Machine-learning estimates, not calculations

According to ML-predicted r2SCAN+rVV10, P63/mmc LiO(10-10) on Pnma Sb2Se3(100) has a work of separation (WoS) of 0.2 J/m².
According to ML-predicted r2SCAN+rVV10, I4/mmm TiGa3(112) on C2/m NbSb2(20-1) has a work of separation (WoS) of 1.7 J/m².